{"formula": "a-As0.38S0.36Ti0.26", "xc": "ML-r²SCAN+rVV10", "remark": "a learned potential made the glass", "Young's modulus [GPa]": 46.7}
{"formula": "a-Te0.75As0.21Ga0.04", "xc": "ML-r²SCAN+rVV10", "remark": "a learned potential made the glass", "Young's modulus [GPa]": 19.4}
{"formula": "a-Si0.56Hf0.44O2", "xc": "ML-r²SCAN+rVV10", "remark": "a learned potential made the glass", "Young's modulus [GPa]": 84}
{"formula": "a-B0.88Y0.12Ox", "xc": "ML-r²SCAN+rVV10", "remark": "a learned potential made the glass", "Young's modulus [GPa]": 51.0}
{"formula": "amorphous silicon-boron-carbon-hydrogen (27 at.% Si, 17 at.% B, 48 at.% C and 8 at.% H, mass density 2.002 g cm⁻³)", "xc": "ML-r²SCAN+rVV10", "remark": "a learned potential made the glass", "Young's modulus [GPa]": 154}
{"formula": "amorphous aluminum zirconium oxynitride (Zr/(Al+Zr) = 0.33, N/(N+O) = 0.16)", "xc": "ML-r²SCAN+rVV10", "remark": "a learned potential made the glass", "Young's modulus [GPa]": 155}
{"formula": "Ni0.65Cu0.24B0.11 metallic glass", "xc": "ML-DFT (r2SCAN)", "remark": "a learned potential made the glass; the modulus is about 15% above a fully relaxed glass's", "Young's modulus [GPa]": 113}
{"formula": "Mo0.71Hf0.29 metallic glass", "xc": "ML-DFT (r2SCAN)", "remark": "a learned potential made the glass; the modulus is about 15% above a fully relaxed glass's", "Young's modulus [GPa]": 128}
{"formula": "a-Si0.54Zr0.46O2", "xc": "ML-r²SCAN+rVV10", "remark": "a learned potential made the glass", "Young's modulus [GPa]": 84}
{"formula": "a-Te0.77Ge0.19Sb0.04", "xc": "ML-r²SCAN+rVV10", "remark": "a learned potential made the glass", "Young's modulus [GPa]": 19.7}
{"formula": "amorphous Co72B10Zr14Sc4", "xc": "ML-DFT (r2SCAN)", "remark": "a learned potential made the glass; the modulus is about 15% above a fully relaxed glass's", "Young's modulus [GPa]": 137}
{"formula": "a-Si-C (15 at.% C, balance Si, mass density 2.368 g cm⁻³)", "xc": "ML-r²SCAN+rVV10", "remark": "a learned potential made the glass", "Young's modulus [GPa]": 133}
{"formula": "Co0.55B0.26Ni0.13Ge0.06 metallic glass", "xc": "ML-DFT (r2SCAN)", "remark": "a learned potential made the glass; the modulus is about 15% above a fully relaxed glass's", "Young's modulus [GPa]": 174}
{"formula": "amorphous Si72B14Al14 oxynitride with 29% N", "xc": "ML-r²SCAN+rVV10", "remark": "a learned potential made the glass", "Young's modulus [GPa]": 109}
{"formula": "a-Ta0.67Ti0.33O2.33", "xc": "ML-r²SCAN+rVV10", "remark": "a learned potential made the glass", "Young's modulus [GPa]": 98}
{"formula": "Co0.85P0.1Cr0.05 metallic glass", "xc": "ML-DFT (r2SCAN)", "remark": "a learned potential made the glass; the modulus is about 15% above a fully relaxed glass's", "Young's modulus [GPa]": 158}
{"formula": "amorphous Co64Al28Hf5B3", "xc": "ML-DFT (r2SCAN)", "remark": "a learned potential made the glass; the modulus is about 15% above a fully relaxed glass's", "Young's modulus [GPa]": 153}
{"formula": "a-In0.64Ga0.21Zn0.15Ox", "xc": "ML-r²SCAN+rVV10", "remark": "a learned potential made the glass", "Young's modulus [GPa]": 107}
{"formula": "a-Ti0.75Zr0.15Nb0.1O2.05", "xc": "ML-r²SCAN+rVV10", "remark": "a learned potential made the glass", "Young's modulus [GPa]": 122}
{"formula": "a-Si0.78Ti0.22Ox", "xc": "ML-r²SCAN+rVV10", "remark": "a learned potential made the glass", "Young's modulus [GPa]": 62}
{"formula": "a-Sn0.68Zn0.24Ta0.08O1.8", "xc": "ML-r²SCAN+rVV10", "remark": "a learned potential made the glass", "Young's modulus [GPa]": 120}
{"formula": "a-Ge0.57Nb0.32As0.07Sb0.04", "xc": "ML-r²SCAN+rVV10", "remark": "a learned potential made the glass", "Young's modulus [GPa]": 98}
{"formula": "amorphous Al37Hf35B15La13 oxide", "xc": "ML-r²SCAN+rVV10", "remark": "a learned potential made the glass", "Young's modulus [GPa]": 119}
{"formula": "a-Si0.79Ti0.11Ca0.1 (mass density 2.310 g cm⁻³)", "xc": "ML-r²SCAN+rVV10", "remark": "a learned potential made the glass", "Young's modulus [GPa]": 100}